Predictions of a model fitted to DFT for possibly hypothetical materials

compound, space group, case, theory, remark, result
RuRh3Be16Al4, P-43m, -, ML-DFT-r2SCAN, -, resistivity at 300 K 19.9 μΩ cm
Im-3m Na(110) on Pnma MgB4(001), -, -, ML-r2SCAN+rVV10 with HSE06 band edges, this method failed a lab check, electron barrier 0.90 eV
Mo68B32 glass (ρ = 2.718 g/cm³), -, -, ML-r2SCAN+rVV10, a learned potential made the glass, Young's modulus 320 GPa
CaY2ScCo, P2/c, -, ML-DFT-r2SCAN, -, plasma frequency 1.84 eV
W, -, Se at infinite dilution, ML-DFT-r2SCAN, -, heat of solution from its element 3.00 eV
BL VCl2, -, -, ML-r2SCAN+rVV10, this method failed a lab check, work of separation 0.203 J/m²
I41/a HfGeO4(001) on P3121 Te(10-10), -, -, ML-r2SCAN+rVV10, this method failed a lab check, work of separation 0.33 J/m²
RbCd2FeSe4, Pmn21, "neutral vacancy on the Rb sublattice, μ_Rb at the Rb-rich limit", ML-DFT-r2SCAN, -, formation energy 3.60 eV
AgMn2AlTe4, C2221, (010) surface, ML-DFT-r2SCAN, -, surface energy 0.33 J/m2
Ta4Ir5As5, I-4, temperature: 300, ML-DFT-r2SCAN, -, mean lattice thermal conductivity with one isotope of each element at 300 K by the Boltzmann equation in r2SCAN 14.6 W/(m K)
LiZn4P3, R-3m, -, ML-B3LYP, -, static dielectric constant 29.9
TiV2MoO10, Pmn21, -, ML-r2SCAN+U, -, bulk modulus 55 GPa
Sc2AgAuS4, P-6m2, "(11-20) face, from the bulk band edges", ML-DFT-HSE06, -, ionization potential 5.89 eV
yttrium (0001) in contact with thorium dioxide (110) (fluorite structure), -, -, ML-r2SCAN+rVV10 with HSE06 band edges, -, electron barrier 1.54 eV
Ho(TeO3)I, P21, "(10-1) face, from the bulk band edges", ML-DFT-r2SCAN, 4f levels left out, ionization potential 6.66 eV
CaCu3Al2, Pmm2, -, ML-DFT-r2SCAN, -, shear modulus 47.0 GPa